TiN(100)–1L-GaS interface by ML-r2SCAN+rVV10 => rigid work of separation 0.70 J/m2
RuO2(110)–1L-GeS interface by ML-r2SCAN+rVV10 => rigid work of separation 2.06 J/m2
monolayer ZrSe3 on Rh(111) by ML-r2SCAN+rVV10 => rigid work of separation 2.16 J/m2
monolayer antimonene on CoSi2(110) by ML-r2SCAN+rVV10 => rigid work of separation 1.36 J/m2
Zr(10-10)–1L-WSe2 interface by ML-r2SCAN+rVV10 => rigid work of separation 1.71 J/m2
1T-TaS2–1L-WSe2 interface by ML-r2SCAN+rVV10 => rigid work of separation 0.33 J/m2
VSe2–1L-WSi2N4 interface by ML-r2SCAN+rVV10 => rigid work of separation 0.31 J/m2
Ir(111)–1L-MoSSe (Se side down) interface by ML-r2SCAN+rVV10 => rigid work of separation 1.17 J/m2
monolayer phosphorene on Cr(110) by ML-r2SCAN+rVV10 => rigid work of separation 5.05 J/m2
MoSi2(110)–1L-BiOCl interface by ML-r2SCAN+rVV10 => rigid work of separation 0.50 J/m2
TiN(100)–1L-GaSe interface by ML-r2SCAN+rVV10 => rigid work of separation 0.59 J/m2
IrO2(110)–1L-BiOCl interface by ML-r2SCAN+rVV10 => rigid work of separation 0.82 J/m2